orthorhombic Zr₂InSe₄ (space group Fddd) | ML-r2SCAN+rVV10 | lowest plasmon 2.9 eV
triclinic BeP₆N₁₂H₄ (space group P1) | ML-r2SCAN meta-GGA | isochoric specific heat at 298 K 0.765 J/(g K)
Y9CuMo3SO22 (space group R-3) | ML-r2SCAN+U | zero point energy 62.5 meV/atom
tetragonal TcNiSrP (space group P4/nmm) | ML-r2SCAN meta-GGA | interband ε2 (3 eV) 9.5
BiP (space group F-43m), Ag on Bi's site, in the growth that favours it most | ML-r2SCAN+rVV10 with HSE06 band edges (remark: further charges may be stable) | formation energy with Fermi level at valence band top (charge +2) 1.37 eV
monoclinic BaCuO₂ (space group C2/m) | ML-r2SCAN+U | zero point energy 46.7 meV/atom
trigonal Ge₂Te₃ (space group P3̄1m) | ML-r2SCAN meta-GGA | Debye temperature 148 K
F4̄3m GaSb(110)/P4₂/mnm ZnSb₂O₆(100) interface | ML-r2SCAN+rVV10 | interface dipole -1.77 eV
CsIn5Se8 (space group C2) | ML-r2SCAN+rVV10 | volume 31.0 Å³/atom
cubic NbNi₂Ca (space group Fm3̄m) | ML-r2SCAN meta-GGA | reflectance (550 nm) 53.7 %
cubic MoCo₂Fe₂Ga₂Ca (space group F4̄3m) | ML-r2SCAN meta-GGA | interband ε2 (2 eV) 26.1
monoclinic Rb₆Ge₂O₇ (space group P2₁/c) | ML-r2SCAN meta-GGA | gap slope with pressure 114 meV/GPa
TiN(001)/SrO-ended SrTiO₃(001) (cubic perovskite type) | ML-r2SCAN+rVV10 | spacing 2.31 Å
monoclinic RhMg₂GeSi (space group C2/m) | ML-r2SCAN meta-GGA | lowest plasmon 17.1 eV
Fr2ReBr5F (space group I4mm) | ML-r2SCAN+rVV10 shifted to the HSE06 gap | onset of direct absorption at 1 per μm 3.16 eV
monoclinic Nb₂Na₆O (space group C2/m) | ML-r2SCAN+rVV10 | states at Fermi level 0.427 per eV per atom
rhombohedral Y₂Ca₂O₅ (space group R3̄m) | ML-r2SCAN+U | birefringence at 589 nm 0.041
orthorhombic Ag₂GeS₃ (space group Cmc2₁) | ML-r2SCAN meta-GGA | mean phonon frequency 178 cm-1
orthorhombic SiPdZr₂O₆ (space group Cmmm) | ML-r2SCAN+U | isochoric specific heat at 298 K 0.445 J/(g K)
monoclinic GdBa₂Br₇ (space group P2₁/c) | ML-r2SCAN+rVV10 and HSE06 | strongest infrared line's intensity 163 km/mol
Mo2CrAl (space group Immm) | ML-r2SCAN meta-GGA | daylight through a 10 nm film 13.0 %
AlGaNiGe2 (space group C2/m) | ML-r2SCAN meta-GGA | resistivity times mean free path along best axis 12.3 ×10⁻¹⁶ Ω m²
tetragonal Ga₃MnIn₂Ge₄ (space group P4̄m2) | ML-r2SCAN meta-GGA | longitudinal sound speed 3.71 km/s
hexagonal ORh₆Si₃Te (space group P6̄m2) | ML-r2SCAN meta-GGA | interband ε2 (1 eV) 26.3